However they are worded, all statements below give machine-learned estimates of the named method's results, not calculations or measurements. Some random noise has been added.

Estimated work of separation (relaxed, with the impurity staying on whichever surface gives the lower energy) for Hf-terminated HfB2(0001) covered first with 9.4 atoms of nitrogen per square nanometre and then with CoAl(110) (remark: this method has passed no lab check, and failed one on pairs that react) (estimated r2SCAN+rVV10): 2.9 J/m².
The short answer is that the estimated r2SCAN+rVV10 interfacial work of separation for a layer of TiAl(101) on a substrate of baddeleyite-type HfO2(-111) with 3.8 atoms of hydrogen per square nanometre sandwiched between them (remark: this method failed a lab check: a work of adhesion's change between two substrates) is about 1.2 J/m².
Evaluating the relaxed interfacial work of separation for the Cu(111)-on-MoO2(010) interface carrying 2.5e14 atoms/cm² of carbon (remark: this method has passed no lab check, and failed one on pairs that react) with estimated r2SCAN+rVV10 gives about 1.8 J/m².
For a system consisting of an overlayer of Cu(111) on Sc-terminated ScB2(0001) with a sheet density of 2.6e14 fluorine atoms per cm² at the buried interface (remark: this method has passed no lab check, and failed one on pairs that react), the estimated r2SCAN+rVV10 interfacial work of separation (both surfaces relaxed, impurity retained by the one that binds it more strongly) is 2.5 J/m².
At the estimated DFT (r2SCAN) level, the relaxed work of separation (impurity left on the energetically preferred surface) for the Au(111)/RuO2(101) stack with chlorine at 1/2 monolayer coverage between the layers (remark: not checked against measurements) is 0.4 J/m².
Turning to the Pd(001)/O-terminated PtCoO2(0001) junction incorporating 1.1e15 atoms/cm² of chlorine (remark: not checked against measurements), the estimated DFT (r2SCAN) impurity-modified work of separation amounts to 0.0 J/m².
Within estimated r2SCAN+rVV10, the relaxed work of separation for the Pt(001)/MgO(110) boundary decorated with carbon impurities at 1.0e15 cm⁻² (remark: this method failed a lab check: a work of adhesion's change between two substrates) comes to 1.77 J/m².
Estimated r2SCAN+rVV10 predicts the work of adhesion (energy per area to part the interface into relaxed surfaces, leaving the impurity where the energy is lower) for a film of Pt(111) on β-gallia-type Ga2O3(100) with manganese impurities at 1.0e15 cm⁻² at the interface (remark: this method failed a lab check: a work of adhesion's change between two substrates) to be 2.2 J/m².
The estimated r2SCAN+rVV10 data give the relaxed work of separation for Au(001) bonded to IrO2(110) with 2.5 atoms of oxygen per square nanometre in between (remark: this method has passed no lab check, and failed one on pairs that react) as 1.32 J/m².
For Ga(010)/corundum-type Al2O3(01-12) with an amount of fluorine equivalent to 3/4 ML between film and substrate (remark: not checked against measurements), estimated DFT (r2SCAN) gives the film-substrate work of separation (including relaxation, with the impurity remaining on the surface where it is more stable) as about 1.1 J/m².
With estimated r2SCAN+rVV10, the relaxed interfacial work of separation for Ta(110) bonded to TiB(101) with aluminum at 0.56 monolayer coverage in between (remark: this method has passed no lab check, and failed one on pairs that react) is about 4.2 J/m².
